Estimates, from a fitted model

# ML-estimated forbidden gap [eV]; ML-estimated electronic permittivity; ML-estimated polycrystalline bulk modulus [gigapascals]
K$_2$H$_6$IrO$_6$: 1.63, 3.02, 31.7
BaSiV2O8: 2.82, 3.74, 62
Rb2W3Se3O16: 3.63, 3.85, 41.2
RbSb3O8: 3.35, 3.35, 98
B$_5$Cu$_8$FO$_{15}$: 2.40, 3.64, 100
Gd$_{1.8}$Sb$_{0.2}$YO$_4$Br: 4.01, 4.17, 97
KCaBi$_5$O$_9$: 2.84, 4.97, 41.8
Rb2RuCl6: 1.71, 3.56, 14.6
Gd0.89Sc1.11Se3: 1.20, 8.6, 69
Ag$_{0.85}$Li$_{0.15}$RhO$_2$ (R$\bar{3}$m): 1.63, 8.0, 147
Cu$_6$PO$_5$Cl: 2.59, 4.43, 85
Cs$_3$Se$_3$I: 2.23, 3.80, 12.2
LiGa(GeO$_3$)$_2$: 5.27, 3.20, 112
Na$_5$ClO$_6$: 4.59, 2.24, 42.0
La$_{0.99}$Pr$_{0.01}$Br$_3$ (Cmcm): 5.26, 4.02, 30.8
Li$_{0.2}$Na$_{0.8}$ZnP: 1.86, 7.9, 47.4